Surrogate-model predictions

ML-predicted HSE run on monoclinic HfO2 [P21/c], Lu on Hf's site next to interstitial N (remark: shallow levels aren't counted) finished: E(-2/-1) - E_VBM = 2.87 eV
surrogate HSE run on α-Al₂O₃, pair made of B replacing Al and interstitial Cu (B_Al–Cuᵢ) (remark: shallow levels aren't counted) finished: E(+2/+3) - E_VBM = 0.67 eV
ML-HSE run on alpha-quartz O₂Si [P3₂21, trigonal], pair made of Sn replacing Si and interstitial Cr (Sn_Si–Crᵢ) (remark: shallow levels aren't counted) finished: E(-1/0) - E_VBM = 6.7 eV
ML-estimated HSE run on 3C-SiC [F-43m], Ge on Si's site next to interstitial Be (remark: shallow levels aren't counted) finished: E(0/+2) - E_VBM = 2.14 eV
surrogate HSE run on m-O₂Zr, pair made of C replacing Zr and an O vacancy defect (C_Zr–Vac_O) (remark: shallow levels aren't counted) finished: E(-2/-1) - E_VBM = 4.17 eV